In place of calculations or measurements, all entries below give a machine-learned model's estimate of what the named method would yield. Some random noise has been added.

For the pair binding energy (energy of the isolated neutral defects minus that of the neutral pair) for a single Y atom replacing Ga as a nearest neighbour of one Mn atom in an interstitial position in β-Ga2O3, the ML-estimated HSE06 value is 0.9 eV.
Result for an interface between NbN and Si(001) containing the Cr_i defect (remark: an idealized interface), ML-estimated r2SCAN level, energy of segregation (dopant at the optimal interface site minus dopant in the semiconductor): -2.4 eV.
Going by ML-estimated HSE06, the pairwise binding energy for a single Ta atom replacing W in the first coordination shell of the Cu adatom in monolayer WS2 (remark: all defects neutral) should be 2.23 eV.
For the interstitial detachment energy (cost of moving the added interstitial far from the cluster, all species neutral) for the C interstitial held at a vacancy decorated with three N on adjacent substitutional sites in germanium, the ML-estimated HSE06 value is 3.78 eV.
For the binding energy (cost of moving the two defects far apart, all species neutral) for Sn substituting for Hf paired with Te at a site normally held by O at nearest-neighbour distance in HfO2 (P21/c), the ML-estimated HSE06 value is 0.8 eV.
For reference, the ML-estimated r2SCAN+rVV10 separation energy per unit area (after relaxation, impurity kept on the side that minimizes the energy) for Os(0001) on B-type pentoxide-type Nb2O5(111) with 0.25 ML of Mn trapped beneath the film (remark: this method failed a lab check: a work of adhesion's change between two substrates) is 2.31 J/m².
The ML-estimated r2SCAN functional places the interfacial segregation energy (energy at the preferred interface site, taking the semiconductor interior as zero) for a single Ni interstitial sitting between the amorphous Y0.9Hf0.1O1.55 film and the SiGe3(001) surface (remark: an idealized interface; a learned potential made the glass) at 0.17 eV.
Going by ML-estimated HSE06, the neutral complex binding energy for substitutional Zn on the Ge site next to a single Mn interstitial in SiGe, ordered as zinc blende (the real alloy is random) should be 2.0 eV.
For an interstitial vanadium atom as a nearest neighbour of the Co_i defect in BAs (F-43m), the neutral binding energy (referenced to the two isolated neutral defects, positive if pairing is favoured) expected from ML-estimated HSE06 is about 1.28 eV.
As for an added O atom on top of the layer directly beside the B_Mo substitutional defect in monolayer MoSe2, the pair dissociation energy (energy needed to split the neutral pair into isolated neutral defects) with ML-estimated HSE06 comes out at about 2.2 eV.
